Rough figures, taken from calculations and perturbed at random

{"compound": "monoclinic HfO2", "system": "first-neighbour pair formed by Ba at a site normally held by Hf and one Ta atom in place of a host Hf atom", "method": "approximate HSE06", "-1/-2 level relative to the VBM [eV]": 4.93}